Estimated by a model fitted to DFT

Mo<sub>3</sub>Ge(100) (Pm-3n)/TiAl(001) (P4/mmm) junction | surrogate r2SCAN+rVV10 | W<sub>sep</sub> 4.61 J/m2
Cu<sub>3</sub>NbSe<sub>4</sub>(100) (P-43m)/SrO<sub>2</sub>(001) (I4/mmm) junction | surrogate r2SCAN+rVV10 | W<sub>sep</sub> 0.57 J/m2
WB<sub>2</sub>(0001) (P6<sub>3</sub>/mmc)/Li<sub>3</sub>Sb(111) (Fm-3m) junction | surrogate r2SCAN+rVV10 (remark: this method failed a lab check: work of separation) | W<sub>sep</sub> 1.74 J/m2
ZrRu(110) (Pm-3m)/In(101) (I4/mmm) junction | surrogate r2SCAN+rVV10 | W<sub>sep</sub> 2.64 J/m2
Fm-3m Ag(110) on P63/mmc Ru(10-10) | surrogate r2SCAN+rVV10 | W<sub>sep</sub> 2.91 J/m2
PtGe(001) (Pnma)/Sr<sub>3</sub>Sn<sub>2</sub>O<sub>7</sub>(100) (Cmcm) junction | surrogate r2SCAN+rVV10 (remark: this method failed a lab check: work of separation) | W<sub>sep</sub> 1.09 J/m2
P-3m1 La2O3(0001) on R-3m GeSb2Te4(0001) | surrogate r2SCAN+rVV10 | W<sub>sep</sub> 0.28 J/m2
P3121 IrGe4(10-11) on Fm-3m NbC(100) | surrogate r2SCAN+rVV10 | W<sub>sep</sub> 1.8 J/m2